Output of a DFT surrogate for materials that may not exist (not first-principles results)

Within ML-r2SCAN+rVV10, the (130) surface of Rb2BePo2 (Ibam) is found to have an ionization energy of 3.26 eV.